Please note that all values here are machine-learned estimates of the indicated method's results, not actual calculations or measurements. Some random noise has been added.

Within the ML-HSE06 approximation, the binding energy (cost of moving the two defects far apart, all species neutral) for an interstitial vanadium atom adjacent to Sr occupying one Ga site in GaP takes the value 2.4 eV.
When the first-neighbour pair formed by the As_O substitutional defect and H at an interstitial site in θ-Al2O3 is treated with ML-HSE06, the defect binding energy (pair and separate parts all uncharged, positive means bound) is 3.1 eV.
The entry for rutile SnO2 with Re substituting for Sn sitting right next to a single Li atom replacing Sn records the ML-HSE06 complex binding energy (sum of the two neutral formation energies minus that of the neutral pair) as about 3.30 eV.
With ML-HSE06, the binding energy for a pair of adjacent defects in quartz-type GeO2 comprising Au occupying one Ge site and Au substituting for Ge (remark: all defects neutral) is about 1.63 eV.
Density functional theory with ML-HSE06 puts the defect-defect binding energy for one Si atom in place of a host Y atom next to the Mo-on-Y substitution in bixbyite Y2O3 (remark: all defects neutral) at about -0.1 eV.
Using ML-HSE06, we find that the neutral binding energy (referenced to the two isolated neutral defects, positive if pairing is favoured) for substitutional Ag on the Ga site with Al at a site normally held by Zn as its nearest neighbour in crystalline InGaZnO4, with Ga and Zn ordered in rows is 2.8 eV.
For a system consisting of the Mn_i defect with Pt occupying one Ca site as its nearest neighbour in fluorite CaF2, the ML-HSE06 neutral-state binding energy is 3.3 eV.
Note on a complex of the V_Al defect and P at a site normally held by O at nearest-neighbour separation in α-Al2O3: neutral binding energy (referenced to the two isolated neutral defects, positive if pairing is favoured) with ML-HSE06 is 6.35 eV.
The defect binding energy (pair and separate parts all uncharged, positive means bound) that ML-HSE06 assigns to the nearest-neighbour configuration of an extra Sc atom between lattice sites and Fe at an interstitial site in monoclinic ZrO2 is about 0.16 eV.
ML-HSE06 | InGaAs2 (P-4m2) containing Ge on the In sublattice and an extra Mn atom between lattice sites as nearest neighbours | neutral complex binding energy | 0.2 eV
The table lists the ML-HSE06 binding energy (cost of moving the two defects far apart, all species neutral) for a vacant Hf site next to the Mo_Si substitutional defect in HfSiO4 (I41/amd) as about 4.8 eV.
For substitutional Te on the O site in the first coordination shell of the Bi_O substitutional defect in polar orthorhombic HfO2, we find the ML-HSE06 binding energy (energy released when two neutral defects form a neutral pair) to be 1.74 eV.
Entry for HfZrO4 (Pc) with Na occupying one Hf site sitting right next to a single Ti interstitial: ML-HSE06 binding energy (drop in energy from two distant neutral defects to one neutral pair) = 7.45 eV.
Q: What is the ML-HSE06 defect binding energy (pair and separate parts all uncharged, positive means bound) for substitutional Bi on the Se site in the first coordination shell of Fe at a site normally held by Zn in zinc-blende ZnSe? A: about 2.69 eV.
If you need the neutral binding energy (referenced to the two isolated neutral defects, positive if pairing is favoured) for interstitial Co and one Nb atom in place of a host Sn atom on neighbouring sites in SnO (P4/nmm), ML-HSE06 gives 1.20 eV.
